| Compound | Space group | Case | Functional | Remark | Result |
|---|---|---|---|---|---|
| tetragonal BGeLiO<sub>4</sub> | No. 82 | aluminum at the lithium position (Al<sub>Li</sub>), at the defect's most favorable μ limit | ML-r2SCAN with HSE06 band edges | further charges may be stable | formation energy with the Fermi level at midgap 1.79 eV |
| a-Al<sub>2</sub>O<sub>3</sub> with a platinum manganese metal gate | - | - | ML-r²SCAN | a learned potential made the glass; this method failed a lab check | effective work function (EWF) 4.84 eV |
| monoclinic HIOSn | No. 11 | - | ML-HSE06 | - | ε<sub>s</sub> 24.5 |
| monoclinic MgSiO<sub>3</sub> (magnesium metasilicate) | No. 14 | - | ML-r2SCAN+U | - | orientation-averaged linear expansion coefficient α(300 K) 8.3 10⁻⁶/K |
| orthorhombic B<sub>18</sub>Si<sub>2</sub>W<sub>7</sub> | No. 38 | - | ML-r²SCAN | - | predicted band-gap energy 0.00 eV |
| interface between IrGa and zinc oxide (000-1) | - | - | ML-r2SCAN with HSE06 band edges | this method failed a lab check | electron barrier height 0.01 eV |
| cubic KPRb<sub>2</sub> | No. 216 | (311) surface plane | ML-r²SCAN | - | ionization energy 1.66 eV |
| a-Sc<sub>0.6</sub>Si<sub>0.4</sub>O<sub>1.46</sub>N<sub>0.16</sub>/4H-SiC heterojunction | - | - | ML-r2SCAN with hybrid band edges | a learned potential made the glass; this method failed a lab check | conduction band offset E<sub>c</sub>(Sc<sub>0.6</sub>Si<sub>0.4</sub>O<sub>1.46</sub>N<sub>0.16</sub>) − E<sub>c</sub>(4H-SiC) 1.44 eV |